# Properties predicted by machine learning for real and hypothetical materials (not simulated directly)

| Formula | Functional | Remark | Result |
|---|---|---|---|
| junction between GaAs and In0.8125Ga0.1875As, (110) orientation, at the in-plane lattice constant of InP | ML-HSE06+SOC | this method failed a lab check | conduction band step from GaAs to In0.8125Ga0.1875As -0.12 eV |
| junction between Al0.125Ga0.875As0.5625Sb0.4375 and ZnSe0.375Te0.625, (001) orientation, at the in-plane lattice constant of InP | ML-HSE06+SOC | this method failed a lab check | conduction band step from Al0.125Ga0.875As0.5625Sb0.4375 to ZnSe0.375Te0.625 0.40 eV |
| In0.3125Ga0.6875As/In0.25Al0.75As on InP(110) | ML-HSE06+SOC | this method failed a lab check | conduction band step from In0.3125Ga0.6875As to In0.25Al0.75As 0.82 eV |
| junction between Zn0.625Cd0.375S and Zn0.875Mg0.125S0.5Se0.5, (001) orientation, at the in-plane lattice constant of GaP | ML-HSE06+SOC | this method failed a lab check | conduction band step from Zn0.625Cd0.375S to Zn0.875Mg0.125S0.5Se0.5 0.41 eV |
| In0.5Al0.5As/In0.5625Al0.4375Sb on InP(001) | ML-HSE06+SOC | this method failed a lab check | conduction band step from In0.5Al0.5As to In0.5625Al0.4375Sb 0.31 eV |
| junction between Si0.5Ge0.5 and Si0.6875Ge0.3125, (001) orientation, at the in-plane lattice constant of Si0.25Ge0.75 | ML-HSE06+SOC | this method failed a lab check | conduction band step from Si0.5Ge0.5 to Si0.6875Ge0.3125 -0.19 eV |
| junction between GaAs0.0625Sb0.9375 and ZnS0.25Te0.75, (001) orientation, at the in-plane lattice constant of GaAs | ML-HSE06+SOC | this method failed a lab check | conduction band step from GaAs0.0625Sb0.9375 to ZnS0.25Te0.75 0.27 eV |
| junction between In0.4375Ga0.5625P0.4375Sb0.5625 and In0.5625Al0.4375P, (001) orientation, at the in-plane lattice constant of GaAs0.25Sb0.75 | ML-HSE06+SOC | this method failed a lab check | conduction band step from In0.4375Ga0.5625P0.4375Sb0.5625 to In0.5625Al0.4375P 0.18 eV |
| junction between GaSb and GaAs0.3125Sb0.6875, (001) orientation, at the in-plane lattice constant of InP | ML-HSE06+SOC | this method failed a lab check | conduction band step from GaSb to GaAs0.3125Sb0.6875 -0.29 eV |
| junction between AlAs0.125Sb0.875 and Al0.625Ga0.375As0.375Sb0.625, (001) orientation, at the in-plane lattice constant of InP | ML-HSE06+SOC | this method failed a lab check | conduction band step from AlAs0.125Sb0.875 to Al0.625Ga0.375As0.375Sb0.625 0.16 eV |
| junction between In0.5Ga0.5As0.75P0.25 and In0.375Al0.1875Ga0.4375As0.5P0.5, (001) orientation, at the in-plane lattice constant of GaAs | ML-HSE06+SOC | this method failed a lab check | conduction band step from In0.5Ga0.5As0.75P0.25 to In0.375Al0.1875Ga0.4375As0.5P0.5 0.38 eV |
| junction between Ge and Si0.65625Ge0.34375, (001) orientation, at the in-plane lattice constant of GaAs | ML-HSE06+SOC | this method failed a lab check | conduction band step from Ge to Si0.65625Ge0.34375 -0.42 eV |
| junction between In0.8125Ga0.1875As0.6875P0.3125 and Al0.6875Ga0.3125As0.5Sb0.5, (001) orientation, at the in-plane lattice constant of GaSb | ML-HSE06+SOC | this method failed a lab check | conduction band step from In0.8125Ga0.1875As0.6875P0.3125 to Al0.6875Ga0.3125As0.5Sb0.5 0.96 eV |
| junction between Al0.1875Ga0.8125As and In0.5Al0.5As, (001) orientation, at the in-plane lattice constant of InP | ML-HSE06+SOC | this method failed a lab check | conduction band step from Al0.1875Ga0.8125As to In0.5Al0.5As 0.15 eV |
| In0.375Ga0.625P/Al0.0625Ga0.9375As0.8125P0.1875 on GaAs0.8125P0.1875(001) | ML-HSE06+SOC | this method failed a lab check | conduction band step from In0.375Ga0.625P to Al0.0625Ga0.9375As0.8125P0.1875 -0.07 eV |
| junction between Al0.625Ga0.375P and GaAs0.3125P0.6875, (110) orientation, at the in-plane lattice constant of Ge | ML-HSE06+SOC | this method failed a lab check | conduction band step from Al0.625Ga0.375P to GaAs0.3125P0.6875 0.19 eV |
| In0.125Al0.6875Ga0.1875As/InP on GaAs(001) | ML-HSE06+SOC | this method failed a lab check | conduction band step from In0.125Al0.6875Ga0.1875As to InP -0.44 eV |
| In0.5625Al0.25Ga0.1875As/GaAs on GaAs0.75P0.25(110) | ML-HSE06+SOC | this method failed a lab check | conduction band step from In0.5625Al0.25Ga0.1875As to GaAs 0.29 eV |
| junction between In0.1875Al0.0625Ga0.75As and In0.6875Ga0.3125As0.5625P0.4375, (001) orientation, at the in-plane lattice constant of GaAs | ML-HSE06+SOC | this method failed a lab check | conduction band step from In0.1875Al0.0625Ga0.75As to In0.6875Ga0.3125As0.5625P0.4375 -0.16 eV |
| junction between ZnO and Al0.625Ga0.375N, (0001) orientation, at the in-plane lattice constant of Al0.625Ga0.375N | ML-HSE06+SOC | this method failed a lab check | conduction band step from ZnO to Al0.625Ga0.375N 1.19 eV |
| junction between Zn0.375Cd0.625S0.0625Se0.9375 and In0.4375Al0.5625As0.125Sb0.875, (001) orientation, at the in-plane lattice constant of In0.5625Al0.4375As | ML-HSE06+SOC | this method failed a lab check | conduction band step from Zn0.375Cd0.625S0.0625Se0.9375 to In0.4375Al0.5625As0.125Sb0.875 0.83 eV |
| junction between Si and Zn0.375Mg0.625S, (001) orientation, at the in-plane lattice constant of InP | ML-HSE06+SOC | this method failed a lab check | conduction band step from Si to Zn0.375Mg0.625S 0.86 eV |
| AlP0.0625Sb0.9375/GaSb on GaAs0.5625P0.4375(001) | ML-HSE06+SOC | this method failed a lab check | conduction band step from AlP0.0625Sb0.9375 to GaSb 0.32 eV |
| junction between Al0.5Ga0.5P0.8125Sb0.1875 and Hg0.625Zn0.375S, (001) orientation, at the in-plane lattice constant of GaAs | ML-HSE06+SOC | this method failed a lab check | conduction band step from Al0.5Ga0.5P0.8125Sb0.1875 to Hg0.625Zn0.375S -1.05 eV |
| junction between Al0.25Ga0.75Sb and Ga0.25Al0.75As0.875Sb0.125, (110) orientation, at the in-plane lattice constant of GaSb | ML-HSE06+SOC | this method failed a lab check | conduction band step from Al0.25Ga0.75Sb to Ga0.25Al0.75As0.875Sb0.125 -0.45 eV |
| junction between In0.5625Ga0.4375As and InAs, (001) orientation, at the in-plane lattice constant of In0.625Al0.375As | ML-HSE06+SOC | this method failed a lab check | conduction band step from In0.5625Ga0.4375As to InAs -0.13 eV |
| junction between GaAs and In0.875Al0.125As0.375P0.625, (001) orientation, at the in-plane lattice constant of InP | ML-HSE06+SOC | this method failed a lab check | conduction band step from GaAs to In0.875Al0.125As0.375P0.625 0.07 eV |
| junction between AlP and Zn0.8125Mg0.1875S0.25Se0.75, (001) orientation, at the in-plane lattice constant of GaAs | ML-HSE06+SOC | this method failed a lab check | conduction band step from AlP to Zn0.8125Mg0.1875S0.25Se0.75 0.33 eV |
| junction between In0.375Ga0.625As and Ge, (001) orientation, at the in-plane lattice constant of GaAs | ML-HSE06+SOC | this method failed a lab check | conduction band step from In0.375Ga0.625As to Ge 0.30 eV |
| Si0.875Ge0.0625Sn0.0625/Si0.90625Sn0.09375 on Ge(001) | ML-HSE06+SOC | this method failed a lab check | conduction band step from Si0.875Ge0.0625Sn0.0625 to Si0.90625Sn0.09375 0.03 eV |
| junction between Al0.5Ga0.5As and Al0.375Ga0.625As, (001) orientation, at the in-plane lattice constant of GaAs | ML-HSE06+SOC | this method failed a lab check | conduction band step from Al0.5Ga0.5As to Al0.375Ga0.625As -0.06 eV |
| junction between Ge and Hg0.0625Zn0.9375Se, (110) orientation, at the in-plane lattice constant of ZnS0.5Se0.5 | ML-HSE06+SOC | this method failed a lab check | conduction band step from Ge to Hg0.0625Zn0.9375Se 0.12 eV |